A fitted model's guesses for materials that may not exist.

Bi4MnTeSe2 (space group P2/m) by ML-r²SCAN+rVV10 → minimum plasma energy ħω_p 2.4 eV
Ti₃Te₄O₂ (space group P3m1) by ML-r²SCAN+rVV10 → minimum plasma energy ħω_p 0.2 eV
Mg₄Co₇B₄RuRh₆ (space group P-3) by ML-DFT (r2SCAN) → minimum plasma energy ħω_p 2.4 eV
In₇NiY₂ (space group I4₁md) by ML-DFT (r2SCAN) → minimum plasma energy ħω_p 2.4 eV
Zr₄Sc₂N₃S₃ (space group C2/c) by ML-DFT (r2SCAN) → minimum plasma energy ħω_p 2.2 eV
InAuMg₂ (space group P4/mmm) by ML-DFT (r2SCAN) → minimum plasma energy ħω_p 8.0 eV
C₅Mo (space group C2/m) by ML-DFT (r2SCAN) → minimum plasma energy ħω_p 2.2 eV
Fe₂Ni (space group C2/m) by ML-DFT (r2SCAN) → minimum plasma energy ħω_p 6.1 eV
Pd₂IrY₃ (space group Cmmm) by ML-DFT (r2SCAN) → minimum plasma energy ħω_p 4.9 eV
Mg4Nb5Zn (space group I4/mcm) by ML-DFT (r2SCAN) → minimum plasma energy ħω_p 2.3 eV
Zn₁₆RhHf₂ (space group R3m) by ML-DFT (r2SCAN) → minimum plasma energy ħω_p 3.2 eV
Cu₃Sc₉Ca (space group C2/m) by ML-DFT (r2SCAN) → minimum plasma energy ħω_p 1.1 eV
Ca2Pd4CuBi3 (space group P-4m2) by ML-DFT (r2SCAN) → minimum plasma energy ħω_p 3.1 eV
Co3Mn2 (space group Fdd2) by ML-DFT (r2SCAN) → minimum plasma energy ħω_p 3.3 eV
LiBa2Sn6 (space group Cmmm) by ML-DFT (r2SCAN) → minimum plasma energy ħω_p 2.0 eV
GaCu₂LaAs (space group Cmm2) by ML-DFT (r2SCAN) → minimum plasma energy ħω_p 3.0 eV
NbLa₆O₁₂ (space group R-3) by ML-r²SCAN+U → minimum plasma energy ħω_p 0.5 eV
Ga₄IrMg (space group Pmma) by ML-DFT (r2SCAN) → minimum plasma energy ħω_p 3.5 eV
Ir₄HfY₃ (space group P4/mmm) by ML-DFT (r2SCAN) → minimum plasma energy ħω_p 3.4 eV
Zn₆Ca (space group P4/nbm) by ML-DFT (r2SCAN) → minimum plasma energy ħω_p 5.3 eV
La3GeN (space group P4/mbm) by ML-r²SCAN+rVV10 → minimum plasma energy ħω_p 3.0 eV
Zr2CrAg (space group P4/mmm) by ML-DFT (r2SCAN) → minimum plasma energy ħω_p 3.2 eV
Ga₂YB₆ (space group P6/mmm) by ML-DFT (r2SCAN) → minimum plasma energy ħω_p 4.8 eV
In₅Co₂Sc₄ (space group P2/m) by ML-DFT (r2SCAN) → minimum plasma energy ħω_p 2.5 eV
PtIr₃Y₂Si₄ (space group P-4m2) by ML-DFT (r2SCAN) → minimum plasma energy ħω_p 2.1 eV
ordered Np₂UNi₃Se₁.₅S₄.₅ (space group P2₁/m) by ML-DFT (r2SCAN) → minimum plasma energy ħω_p 0.4 eV
In₅Cu₆Hf₃ (space group Immm) by ML-DFT (r2SCAN) → minimum plasma energy ħω_p 2.7 eV
Pt₂SrGe₂ (space group I4/mmm) by ML-DFT (r2SCAN) → minimum plasma energy ħω_p 4.6 eV
CuCoLa₂C (space group P4/mmm) by ML-DFT (r2SCAN) → minimum plasma energy ħω_p 2.7 eV
Ba2Sr3Ga2 (space group C2/m) by ML-DFT (r2SCAN) → minimum plasma energy ħω_p 1.2 eV
Ba2La3Si5Ir3Rh2 (space group P3m1) by ML-DFT (r2SCAN) → minimum plasma energy ħω_p 1.2 eV
PdCaLaGe₃ (space group Pmma) by ML-DFT (r2SCAN) → minimum plasma energy ħω_p 2.0 eV